Task: estimate the ML-r2SCAN+rVV10 result for 1L SnS₂ on a Ru(0001) electrode.
Answer: unrelaxed work of separation 6.29 J/m²